Task: estimate the ML-r2SCAN with HSE06's shift result for amorphous Si24Ga17Te50Se9 (remark: a learned potential made the glass; this method failed a lab check).
Answer: predicted E_Tauc 1.23 eV